Estimates for ideal, clean interfaces

| Crystal | Theory | Remark | Work of separation [J/m2] |
|---|---|---|---|
| R-3m Pt3Te4(0001) on Cmcm YSi(001) | surrogate r2SCAN+rVV10 | - | 1.08 |
| Fm-3m Rh2P(100) on Fm-3m ScSb(100) | surrogate r2SCAN+rVV10 | - | 3.09 |
| Pnnm FeAs2(010) on Pc Ag2ZnSiO4(010) | surrogate r2SCAN+rVV10 | - | 1.05 |
| P63/mmc Re(10-10) on P4/mmm FePt(001) | surrogate r2SCAN+rVV10 | - | 5.31 |
| C2/m Gd3BiO3(100) on Pbam PbZrO3(100) | surrogate r2SCAN+rVV10 | - | 1.28 |
| cubic Cu3NbS4(110) covered by hexagonal Ti3AlC2(0001) | surrogate r2SCAN+rVV10 | this method failed a lab check: work of separation | 2.55 |
| Pnma Ni2Si(001) on P42/nmc HfO2(100) | surrogate r2SCAN+rVV10 | this method failed a lab check: work of separation | 2.47 |
| cubic TiC(100) covered by rhombohedral Bi3Se4(0001) | surrogate r2SCAN+rVV10 | - | 0.38 |
| Pm-3n V3Sb(100) on Fmmm Cs2P3(001) | surrogate r2SCAN+rVV10 | this method failed a lab check: work of separation | 0.99 |
| Pnma Cs2S(101) on Fm-3m Li2O(111) | surrogate r2SCAN+rVV10 | - | 0.22 |
| cubic Cs2ZrCl6(100) covered by cubic Lu2O3(100) | surrogate r2SCAN+rVV10 | - | 0.65 |
| trigonal MgO2H2(0001) covered by trigonal MgI2(0001) | surrogate r2SCAN+rVV10 | - | 0.17 |